Estimates, from a fitted model

For each compound: ML-estimated melting temperature T_m [kelvins]; ML-estimated formation enthalpy [eV/atom]; ML-estimated linear expansion coefficient [ppm/K]; ML-estimated volume per atom [Å³/atom]
MgPt3S4 1519, -0.68, 7.2, 18.06
CuAlP$_2$Se$_6$ 909, -0.41, 13.9, 22.8
NaInP$_2$Se$_6$ 916, -0.50, 17.9, 25.5
B$_2$H$_5$C$_3$ClO 417, -0.49, 27.6, 10.98
GdRe4Si2 2443, -0.44, 7.6, 16.14
Nd$_{0.6}$Sc$_{0.4}$BO$_3$ (R$\bar{3}$c, No. 167) 1884, -3.4, 6.7, 11.49
ZrCu3S4 1370, -0.9, 10.7, 18.72
Hg$_3$CF 548, -0.09, 22.7, 19.17
MgBiBS$_4$ 1064, -0.75, 13.4, 21.1
Te$_4$AlMnGa 1131, -0.53, 8.9, 30.7
Eu$_2$Al 1044, -0.32, 25.7, 33.0
Sr$_2$PrTaO$_6$ 2589, -3.4, 8.4, 14.75
LaBTe$_3$ 1230, -0.8, 14.3, 30.1
AuSi 958, -0.05, 12.9, 17.62
Ti$_{0.9}$Y$_{0.1}$B$_{1.97}$ 3186, -1.0, 7.2, 9.02
YbGe$_3$ (P6$_3$/mmc, No. 194) 1106, -0.45, 16.1, 19.59